| compound | symmetry | case | theory | ionization energy [eV] |
|---|---|---|---|---|
| Cs2Ac2NpS6 | C2/m | (241) surface | ML-r²SCAN+rVV10 | 4.12 |
| Ba2TeF2(01-11) | P-3m1 | - | ML-r2SCAN meta-GGA | 4.06 |
| LiBC2O6(11-1) | C2 | - | ML-r²SCAN+rVV10 | 7.64 |
| Sr7Mg3Ge2Se2S4(110) | C2/c | - | ML-r²SCAN+rVV10 | 3.00 |
| Ca11Ge2Sb2As4 | P1 | (021) surface | ML-r²SCAN+rVV10 | 3.32 |
| Mg2GaSbN4(010) | Pmn2_1 | - | ML-r2SCAN meta-GGA | 4.96 |
| AgZn2InS4(102) | I-42m | - | ML-r²SCAN+rVV10 | 6.05 |
| Rb12Li3HfAgF21(100) | P1 | - | ML-r2SCAN meta-GGA | 5.00 |
| C14H20O5(10-4) | P2_1 | - | ML-r²SCAN+rVV10 | 5.55 |
| YMg3AsP2 | Pnma | (110) surface | ML-r²SCAN+rVV10 | 4.45 |
| Rb2InI3F2(110) | P4/mmm | - | ML-r²SCAN+rVV10 | 6.07 |
| In2AsP(114) | P-4m2 | - | ML-r2SCAN meta-GGA | 5.22 |
| SrSnS2(110) | P4/mmm | - | ML-r²SCAN+rVV10 | 3.75 |
| Ni2(NH2)F3(100) | Pmn2_1 | - | ML-r2SCAN meta-GGA | 5.20 |
| BaSnN2(11-23) | R-3m | - | ML-r2SCAN meta-GGA | 2.77 |
| Cs3CdBr5(100) | I4/mcm | - | ML-r²SCAN+rVV10 | 5.72 |
| Ca7Ce3PuN10 | Pa-3 | (111) surface | ML-r2SCAN meta-GGA | 2.62 |
| zinc zirconate(10-14) | R3c | - | ML-r2SCAN meta-GGA | 6.38 |
| K2ZnMo2O8 | P-3m1 | (20-21) surface | ML-r2SCAN meta-GGA | 6.74 |
| Sn2N3(0001) | R-3 | - | ML-r²SCAN+rVV10 | 5.80 |
| TlMg2Ta3O10(001) | P4/mmm | - | ML-r²SCAN+rVV10 | 6.20 |
| calcium bichromate(321) | I-4 | - | ML-r²SCAN+U | 8.30 |
| Sr4As2Te(110) | I-42d | - | ML-r²SCAN+rVV10 | 3.84 |
| cubic pyrochlore bismuth pyrotitanate(110) | - | - | ML-r2SCAN meta-GGA | 5.95 |
| trititanium tetranitride(001) | Pnma | - | ML-r2SCAN meta-GGA | 5.87 |
| Si2Se3(0001) | P-3 | - | ML-r2SCAN meta-GGA | 6.10 |
| SrBi2Te4(10-1) | P2/m | - | ML-r²SCAN+rVV10 | 5.01 |
| CuGe2NiO4(11-1) | P2/c | - | ML-r2SCAN meta-GGA | 4.85 |
| TlMnP3O9 | Pnma | (011) surface | ML-r²SCAN+U | 6.08 |
| HfCuO4(111) | Pban | - | ML-r2SCAN meta-GGA | 6.57 |
| NaCdSiO3(OH) | P2_1 | (001) facet | ML-r²SCAN+D4 | 6.11 |
| C13H15ClO7(11-1) | P1 | - | ML-r2SCAN meta-GGA | 5.96 |